Values estimated by a neural network for possibly hypothetical materials (not simulated directly).

[ML-r²SCAN+rVV10 with HSE06 band edges] KZnF3(110)/Sr3GeO(100) junction: VBO (KZnF3 relative to Sr3GeO) = -5.64 eV
[ML-r²SCAN+U] silver chromite (R-3m, no. 166) (remark: without LO-TO splitting): ω_max(Γ) = 658 cm-1
[ML-r²SCAN+rVV10] C22H18BaI8O8 (P-1, no. 2): mh = 4.1 mₑ
[ML-r²SCAN] Ti4PdPt(0 0 1) slab (P4/mmm, no. 123): surface energy σ = 1.93 J/m2
[ML-r²SCAN] RhIr2Al4 (R-3m), (10-14) surface: surface energy σ = 2.00 J/m2
[ML-r²SCAN+U] Ac4Cu3HgO12 (Im-3m, no. 229): formation energy per atom = -2.20 eV/atom
[ML-r²SCAN] Ta2Cr2C3(0 0 1) slab (C2/m, no. 12): vacuum work function = 4.03 eV
[ML-r²SCAN] Y2SeO6 (P212121, no. 19), Y–Se antisite pair, charge: 0: energy cost of swapping two nearby atoms = 3.78 eV